Approximate values from a learned model (not calculations).

Compound; Symmetry; Functional; Result
Ca3Dy2Y6Ti5O25; P-1; ML-r2SCAN; hole effective mass m_p* 3.7 m_0
yttrium(III) bromide; R-3; ML-r2SCAN+rVV10; hole effective mass m_p* 1.66 m_0
K3InGa2Se4; P1; ML-r2SCAN+rVV10; hole effective mass m_p* 1.32 m_0
CN2Te; P-1; ML-r2SCAN+rVV10; hole effective mass m_p* 1.10 m_0
Ba2SrTi2O7; I4/mmm; ML-r2SCAN+rVV10; hole effective mass m_p* 2.49 m_0
Li3Au3TiS8; Cc; ML-r2SCAN; hole effective mass m_p* 1.57 m_0
K3BAs2; P42/mnm; ML-r2SCAN; hole effective mass m_p* 1.81 m_0
Mg2CdSb2; P3m1; ML-r2SCAN; hole effective mass m_p* 0.36 m_0
KYI4; C2/m; ML-r2SCAN+rVV10; hole effective mass m_p* 1.18 m_0
Sr4Zr3O10; I4/mmm; ML-r2SCAN; hole effective mass m_p* 2.57 m_0
Hf4Sc4In2O17; P21/c; ML-r2SCAN; hole effective mass m_p* 3.5 m_0
LiSc2RuO6; P21/c; ML-r2SCAN; hole effective mass m_p* 4.9 m_0
Ge8H13I2O5P; Pc; ML-r2SCAN+rVV10; hole effective mass m_p* 2.02 m_0
half-Heusler ZrPtSn; -; an ML model of a calculation of effective masses (r2SCAN on HSE06's structure, without spin-orbit coupling); direction-averaged hole mass 0.81 m_0
silver(I) thiocyanate; C2/c; ML-r2SCAN; hole effective mass m_p* 1.42 m_0
BaFe2O6; C2/m; ML-r2SCAN+U; hole effective mass m_p* 3.23 m_0